Values estimated by a neural network for real and hypothetical materials (not first-principles results).

RbTl₂SbTeSe₂ (P-1)
functional: ML-r2SCAN and r2SCAN+rVV10
low-frequency dielectric constant: 24.8

C₈H₁₆N₂O₆S (C2/c)
functional: ML-r²SCAN
low-frequency dielectric constant: 4.12